Properties predicted by machine learning:

orthorhombic YCu4Si2 (Cmmm, #65) by ML-DFT (r2SCAN) → shear modulus μ 68 GPa
Ag(111) on top of M′-fergusonite-type YTaO4(010) by ML-r2SCAN+rVV10 with HSE06 band edges → Schottky barrier Φ_n 1.19 eV
amorphous Si87Fe13 oxynitride with 45% N by ML-r2SCAN+rVV10 (remark: a learned potential made the glass) → density ρ 2.94 g cm⁻³
monoclinic Al2B2AsP3 (C2, #5), (310) surface by ML-DFT (r2SCAN) → E_surf 1.23 J m-2
NbPt on a-SiO2 by ML-DFT (r2SCAN) (remark: a learned potential made the glass; this method failed a lab check) → effective metal work function 4.32 eV
hexagonal Ti9Ge2C5 (P63/mmc, #194), neutral C vacancy defect, C-rich conditions by ML-DFT (r2SCAN) → ΔE_f 2.77 eV
CrB/α-Ga2O3(11-20) Schottky junction by ML-r2SCAN with HSE06 band edges (remark: this method failed a lab check) → Schottky barrier Φ_n 0.26 eV
tetragonal La5Os2Pt2Ta2O3I (P4/nmm, #129) by ML-r2SCAN+rVV10 → predicted VBM–CBM gap 0.00 eV